Machine-learning estimates, not calculations

compound & symmetry & system & theory & remark & result \\
\hline
wurtzite AlN & - & complex of interstitial N and Ag incorporated on the Al sublattice & surrogate HSE06 hybrid DFT & - & binding energy ((Ag$_{Al}$-N$_{i}$)′′ from Ag$_{Al}$′′ + N$_{i}^{×}$, positive means attraction) 0.55 eV \\
θ-Al2O3 & C2/m & Hf on Al's site next to interstitial Co & estimated HSE06 hybrid DFT & - & binding energy ((Hf$_{Al}$-Co$_{i}$)$^{••}$ from Hf$_{Al}^{•}$ + Co$_{i}^{•}$, positive means attraction) -0.46 eV \\
beta-Ga$_{2}$O$_{3}$ & #12 & complex of Si incorporated on the Ga sublattice and Mo incorporated on the Ga sublattice & ML-HSE06 hybrid DFT & - & binding energy ((Mo$_{Ga}$-Si$_{Ga}$)$^{•••}$ from Mo$_{Ga}^{••}$ + Si$_{Ga}^{•}$, positive means attraction) -0.62 eV \\
HfO$_{2}$ & #29 & complex of Zr incorporated on the Hf sublattice and W incorporated on the Hf sublattice & surrogate HSE06 hybrid DFT & - & binding energy (n-type limit, E$_{F}$ = E$_{c}$, positive means attraction) -0.35 eV \\
bixbyite In2O3 & Ia-3 & Ca on In's site next to Sn on In's site & ML-estimated HSE06 hybrid DFT & - & binding energy ((Ca$_{In}$-Sn$_{In}$)$^{×}$ from Ca$_{In}$′ + Sn$_{In}^{•}$, positive means attraction) 0.47 eV \\
SeZn & #216 & migration of the Sn interstitial, zinc-blende, charge state 0 & surrogate r2SCAN meta-GGA & - & migration barrier 0.67 eV \\
3C-CSi & #216 & complex of O incorporated on the C sublattice and As incorporated on the Si sublattice & surrogate HSE06 hybrid DFT & shallow levels aren't counted & (3+/2+) CTL above the VBM 0.12 eV \\
O$_{2}$Zr & #14 & migration of the B interstitial, monoclinic, charge state +1 & ML-estimated r2SCAN meta-GGA & - & migration barrier 1.23 eV \\
diamond cubic Si & Fd-3m & P on Si's site next to interstitial Li & ML-predicted HSE06 hybrid DFT & - & binding energy (neutral defects, positive means attraction) -0.01 eV \\
cubic BAs & F-43m & Se on As's site next to Ti on B's site & ML-predicted HSE06 hybrid DFT & shallow levels aren't counted & (0/1-) CTL above the VBM 1.69 eV \\
hexagonal GaN & - & complex of La incorporated on the Ga sublattice and As incorporated on the N sublattice & ML-HSE06 hybrid DFT & - & binding energy (neutral defects, positive means attraction) -0.29 eV \\
α-quartz O$_{2}$Si & #154 & complex of interstitial O and Y incorporated on the Si sublattice & estimated HSE06 hybrid DFT & shallow levels aren't counted & (2+/1+) CTL below the CBM 7.09 eV \\
zinc-blende AsGa & #216 & complex of O incorporated on the As sublattice and Ba incorporated on the Ga sublattice & estimated HSE06 hybrid DFT & - & binding energy (n-type limit, E$_{F}$ = E$_{c}$, positive means attraction) 1.27 eV \\
rutile GeO$_{2}$ & - & complex of a missing Ge atom and a missing Ge atom & surrogate HSE06 hybrid DFT & - & binding energy ((V$_{Ge}$-V$_{Ge}$)$^{×}$ from V$_{Ge}^{×}$ + V$_{Ge}^{×}$, positive means attraction) 1.62 eV \\
anatase (O$_{2}$Ti) & - & complex of interstitial vanadium and Mn incorporated on the Ti sublattice & estimated HSE06 hybrid DFT & shallow levels aren't counted & (2+/1+) CTL above the VBM 2.71 eV \\
molybdenite (MoS$_{2}$) & #194 & complex of Nb incorporated on the Mo sublattice and Mg incorporated on the Mo sublattice & ML-HSE06 hybrid DFT & - & binding energy (neutral defects, positive means attraction) 0.33 eV \\
ordered Hf$_{0.5}$Zr$_{0.5}$O$_{2}$ & #7 & migration of the Ca interstitial, ordered ferroelectric, charge state +2 & estimated r2SCAN meta-GGA & - & migration barrier 2.12 eV \\